Estimates for ideal, clean interfaces

Compound & Functional & Remark & Work of separation [J/m²] \\
\hline
P63/mmc Re(0001) on R-3 La4Ti3O12(0001) & ML-estimated r2SCAN+rVV10 & this method failed a lab check: work of separation & 1.61 \\
Fm-3m TbAs(100) on P4/mmm TiAl(101) & ML-estimated r2SCAN+rVV10 & - & 1.92 \\
orthorhombic SrRuO$_{3}$(010)/cubic Si(110) & ML-estimated r2SCAN+rVV10 & this method failed a lab check: work of separation & 3.17 \\
I4/mmm Sr4P2O(101) on P63/mmc BaNiO3(10-10) & ML-estimated r2SCAN+rVV10 & - & 1.31 \\
Cmcm HfGe2(001) on P-62m Pd2Si(10-10) & ML-estimated r2SCAN+rVV10 & - & 2.73 \\
orthorhombic PdGe(101)/cubic Na$_{2}$Se(111) & ML-estimated r2SCAN+rVV10 & this method failed a lab check: work of separation & 0.52 \\
monoclinic SrBi$_{2}$O$_{4}$(100)/monoclinic Cu$_{2}$SiS$_{3}$(010) & ML-estimated r2SCAN+rVV10 & - & 0.31 \\
Pm-3m Pd3Sn(110) on Pm-3m ZrRu(110) & ML-estimated r2SCAN+rVV10 & - & 3.73 \\
P63/mmc Pt2Si3(0001) on P-31c Ti6O(0001) & ML-estimated r2SCAN+rVV10 & - & 4.24 \\
orthorhombic BaCO$_{3}$(001)/rhombohedral Sr$_{3}$P$_{2}$O$_{8}$(0001) & ML-estimated r2SCAN+rVV10 & - & 0.69 \\
hexagonal LaGa$_{2}$(0001)/orthorhombic Ag$_{3}$AsS$_{4}$(010) & ML-estimated r2SCAN+rVV10 & this method failed a lab check: work of separation & 3.06 \\
Fm-3m HgPo(100) on Fm-3m ZrN(100) & ML-estimated r2SCAN+rVV10 & - & 1.81 \\
monoclinic Ni$_{3}$Sn$_{4}$(100)/cubic Fe(110) & ML-estimated r2SCAN+rVV10 & - & 3.29 \\
P4/mmm FePt(101) on Pmc21 InGaN2(010) [wurtzite (10-10)] & ML-estimated r2SCAN+rVV10 & this method failed a lab check: work of separation & 1.96 \\
hexagonal Ti(10$\bar{1}$1)/tetragonal PbTiO$_{3}$(100) & ML-estimated r2SCAN+rVV10 & this method failed a lab check: work of separation & 3.48 \\
orthorhombic Cu$_{2}$GeTe$_{3}$(101)/hexagonal BN(0001) & ML-estimated r2SCAN+rVV10 & this method failed a lab check: work of separation & 0.26 \\